SmBi2O4Br in P4/mmm; ML-r2SCAN shifted to the HSE06 gap; n(E ⊥ c) at 589 nm: 2.42
ZnTi7Mn7O24(PO4) in P1; ML-r2SCAN+U; saturation magnetization: 0.445 T
MgCa2O3 (magnesium calcium oxide) in Pna21; ML-r2SCAN+U shifted to the HSE06 gap; direct absorption coefficient at 589 nm: 0.0 per μm
CoGa2Cl8 in I4mm; ML-r2SCAN+U+rVV10; crystal density: 2.79 g/cm3